Estimates, from a fitted model

For each compound: ML-estimated energy gap [eV]; ML-estimated formation enthalpy [eV/atom]; ML-estimated modulus of elasticity [GPa]; ML-estimated Debye temperature [K]
Ga3O12Y2Yb3 is 4.1 -3.29 187 460
InLiSe6Zn4 is 2.5 -0.89 59 250
As0.3P0.7 (space group #64) is 0.18 -0.03 53 260
BrCa2FeO3 is 2.2 -2.59 93 360
S6SnTi2 is 0.9 -1.13 62 290
KGaGe2Se6 is 2.3 -0.68 35.0 190
Zn0.8Mg0.2CN2 is 4.3 -0.26 67 380
Sr2CaW0.99Mo0.01O6 is 3.5 -3.03 160 420
GdO9P3S3Sr3 is 4.3 -2.86 85 370
HgLa4MnS8 is 2.0 -1.98 73 240
Bi0.9In1.1Se3 (space group #166) is 0.8 -0.45 43.5 180
Ge3K2Pr2SSe9 is 2.1 -1.16 35.4 190
In0.97Sc0.03F3 is 6.7 -2.84 40.7 270
CsScSn2S6 (space group R-3m) is 2.1 -1.14 40.1 220
P2Se6Si is 2.1 -0.27 22.0 160
BiCaO9PSi2 is 4.5 -2.74 136 480
Ag4Cu2O15Pd6V2 is 1.1 -0.96 75 270
CsAg5Te2.95F0.05 is 0.67 -0.36 29.3 130
NbP3Sr2 is 1.3 -1.07 71 290
C2MnN2O2 is 4.6 -0.76 47.4 340
BCl2.9I0.1 is 5.3 -1.03 8.5 140
Sn0.9Ge0.1Se2 is 1.4 -0.40 37.0 170
RbGdHgSe3 (space group Cmcm) is 2.4 -1.37 39.8 160
Gd0.98Eu0.01Nd0.0002Tb0.0098AlO3 is 7.1 -3.72 296 600
Gd2MoO12Si3 is 3.6 -3.12 142 470
I0.97N0.03 is 1.1 0.08 12.4 97
NbO2F0.99I0.01 is 3.1 -3.01 95 350
BeP2Si is 2.0 -0.50 175 660
CdCsGa2NaS5 is 3.2 -1.13 41.6 230
KSe4SiY is 2.7 -1.43 33.8 200
S0.6O0.4 is 3.0 -0.65 15.3 200
Sc1.7Y0.3S3 is 2.0 -2.20 97 390